{"compound": "amorphous Sb12In43S45", "method": "an ML model of a learned potential", "mass density (ρ) [g cm⁻³]": 4.81}
{"compound": "non-crystalline Ge54Si11S35", "method": "an ML model of a learned potential", "mass density (ρ) [g cm⁻³]": 3.55}
{"compound": "amorphous Si42Al34Y24 oxide", "method": "an ML model of a learned potential", "mass density (ρ) [g cm⁻³]": 3.19}
{"compound": "amorphous La65Si35 oxynitride with 13% N", "method": "an ML model of a learned potential", "mass density (ρ) [g cm⁻³]": 5.26}